These calculated values have been blurred a little, so none is exact

At the approximate HSE06 level, the phosphorus–vacancy complex (P_S–V_S) in 2H-MoS2 shows a pairing energy (P_S^{-1} + V_S^{0} -> (P_S–V_S)^{-1}, energy released on pairing) of -0.31 eV.
According to approximate HSE06, Co_i diffusion in rocksalt MgO [Fm-3m, No. 225] (charge state 0, unpaired electrons: 1) has a three-dimensional migration energy of 0.02 eV.
At the approximate HSE06 level, Mg on Hf's site next to Sr on Hf's site in HfO2 [Pca21] (remark: the host may rearrange around Mg_Hf–Sr_Hf(-2)) shows a (-2/-4) charge transition level above the VBM of 2.08 eV.
According to approximate HSE06, the molybdenum–nitrogen complex (Mo_In–N_O) in c-In2O3 (remark: the host may rearrange around Mo_In–N_O(+7); Mo_In–N_O(+7) may not be converged) has a pairing energy (Mo_In^{+3} + N_O^{+4} -> (Mo_In–N_O)^{+7}, energy released on pairing) of -3.96 eV.
At the approximate HSE06 level, Au migration by the interstitial mechanism in SrTiO3 [I4/mcm] (tetragonal, charge +1) shows a three-dimensional migration energy of 2.15 eV.
According to approximate HSE06, the antimony–nitrogen complex (Sb_Si–N_i) in c-Si has a pairing energy (Sb_Si^{+1} + N_i^{0} -> (Sb_Si–N_i)^{+1}, energy released on pairing) of 0.89 eV.
At the approximate HSE06 level, the magnesium–vacancy complex (Mg_Ga–V_Ga) in monoclinic Ga2O3 (remark: Mg_Ga–v_Ga(-4) may not be converged; Mg_Ga–v_Ga can rearrange into a lower defect; v_Ga can rearrange into a lower defect) shows a pairing energy (Mg_Ga^{-1} + V_Ga^{-3} -> (Mg_Ga–V_Ga)^{-4}, energy released on pairing) of -1 eV.
According to approximate HSE06, the aluminum–nitrogen complex (Al_B–N_B) in h-BN [P6_3/mmc, No. 194] has a pairing energy (Al_B^{0} + N_B^{0} -> (Al_B–N_B)^{0}, energy released on pairing) of -0.31 eV.
At the approximate HSE06 level, the fluorine–zirconium complex (F_O–Zr_Sc) in cubic Sc2O3 [Ia-3, No. 206] shows a pairing energy (Fermi energy at mid-gap, energy released on pairing) of -0.3 eV.
According to approximate HSE06, the carbon–vacancy complex (C_Si–V_Si) in alpha-quartz SiO2 (remark: C_Si–v_Si(0) may not be converged; the host may rearrange around C_Si–v_Si(-1); C_Si–v_Si can rearrange into a lower defect) has a (0/-1) charge transition level above the VBM of 3.93 eV.
According to approximate HSE06, W_i diffusion in wurtzite BeO [P6_3mc, No. 186] (charge state +2, unpaired electrons: 2) has an Em in the (0 0 1) plane of 1.75 eV.
According to approximate HSE06, carbon-site sulfur paired with silicon-site vanadium in 4H-SiC has a (+3/+2) charge transition level above the VBM of -0.22 eV.
At the approximate r2SCAN level, vacancy-mediated scandium diffusion on the gallium sublattice in zincblende GaSb [F-43m, No. 216] (charge state -3) shows a three-dimensional migration energy of 1.81 eV.
According to approximate HSE06, the silicon–vacancy complex (Si_Hf–V_Zr) in ordered Hf0.5Zr0.5O2 [Pc, No. 7] (long-range-ordered alloy) (remark: Si_Hf–v_Zr(0) can rearrange into a lower defect; the host may rearrange around Si_Hf–v_Zr(0); Si_Hf–v_Zr can rearrange into a lower defect; v_Zr(0) can rearrange into a lower defect; the host may rearrange around v_Zr(0); v_Zr can rearrange into a lower defect) has a pairing energy (Fermi level at the host's own trapped hole's level, energy released on pairing) of 0.37 eV.
At the approximate HSE06 level, the carbon–carbon complex (C_As–C_As) in cubic BAs shows a (0/-2) charge transition level above the VBM of 0.52 eV.
At the approximate HSE06 level, titanium-site aluminum in anatase TiO2 [I4_1/amd, No. 141] (remark: the host may rearrange around Al_Ti(+1)) shows a (+1/0) charge transition level above the VBM of 0.72 eV.
According to approximate r2SCAN, Pt migration by the interstitial mechanism in ZnO [P63mc] (wurtzite, charge +1, unpaired electrons: 1) has an Em in the (0 0 1) plane of 1.05 eV.
According to approximate HSE06, a tungsten monovacancy in 2H-WSe2 has a (0/-1) charge transition level above the VBM of 0.5 eV.
At the approximate r2SCAN level, Br_i diffusion in β-Si3N4 [P6_3/m, No. 176] (charge state +1) shows a migration barrier along [0 0 1] of 0.61 eV.
At the approximate HSE06 level, As on Ga's site next to Ga on As's site in zinc-blende GaAs [F-43m] shows a pairing energy (neutral defects, energy released on pairing) of 2.3 eV.
According to approximate HSE06, the aluminum–aluminum complex (Al_Sn–Al_Sn) in rutile SnO2 has a pairing energy (neutral defects, energy released on pairing) of 0.03 eV.
According to approximate r2SCAN, Sn_i diffusion in diamond-cubic C [Fd-3m, No. 227] (charge state +2) (remark: r2SCAN's barrier changed by -0.55 eV from the smaller supercell to the larger, so it may not be converged in the cell's size; In r2SCAN a form with the displaced host atom further from the guest, or the host further rearranged, lies up to 0.5 eV below the lowest compact form) has a three-dimensional migration energy of 3.89 eV.
At the approximate HSE06 level, Si migration by the interstitial mechanism in AlAs [F-43m] (zinc-blende, charge 0) (remark: At the highest saddle the closed shell isn't the lowest electronic state; If the spin changes on the way, to 2 unpaired electrons, the barrier in r2SCAN could be as low as 0.52 eV) shows a three-dimensional migration energy of 0.62 eV.
According to approximate HSE06, Ge on Al's site next to Ge on Al's site in wurtzite AlN [P63mc] has a (+2/0) charge transition level above the VBM of 3.88 eV.